Machine-learning estimates, not calculations

At the ML-r2SCAN+rVV10 level, a film of NdRhO3(100) on AlNbO4(110) shows a work of separation of 1.7 J/m².
According to ML-r2SCAN+rVV10, a film of LaSn3(100) on RuSb2(101) (remark: this method failed a lab check: work of separation) has a work of separation of 1.9 J/m².